| crystal | method | remark | work of separation [J/m^2] |
|---|---|---|---|
| BaCu2O2(001) with a Zr3GeO8(001) overlayer | ML-r2SCAN+rVV10 | this method failed a lab check | 1.30 |